Estimates for ideal, clean interfaces

{"formula": "Fm-3m CoSi2(111) on P63/mmc Pm(0001)", "xc": "estimated r2SCAN+rVV10", "work of separation [J/m²]": 4}
{"formula": "film of TmAu(111) on KErTe2(10-14)", "xc": "estimated r2SCAN+rVV10", "remark": "this method failed a lab check: work of separation", "work of separation [J/m²]": 1.28}
{"formula": "film of CeO2(111) on Er2O2Se(0001)", "xc": "estimated r2SCAN+rVV10", "work of separation [J/m²]": 2.13}
{"formula": "film of BiNbO4(010) on BiGaO3(001)", "xc": "estimated r2SCAN+rVV10", "work of separation [J/m²]": 0.66}
{"formula": "Immm Nb3B4(001) on Pm-3m SrZrO3(110)", "xc": "estimated r2SCAN+rVV10", "remark": "this method failed a lab check: work of separation", "work of separation [J/m²]": 2.37}
{"formula": "La(111)/lithium niobate-structured LiNbO3(11−20) interface", "xc": "estimated r2SCAN+rVV10", "remark": "this method failed a lab check: a work of adhesion's change between two substrates", "work of separation [J/m²]": 1.9}
{"formula": "Fm-3m ThP(100) on P4/nmm TaMoN(001)", "xc": "estimated r2SCAN+rVV10", "work of separation [J/m²]": 1.37}
{"formula": "Fd-3m TiW(111) [bcc (111)] on P63/mmc YSF(0001)", "xc": "estimated r2SCAN+rVV10", "remark": "this method failed a lab check: work of separation", "work of separation [J/m²]": 1.59}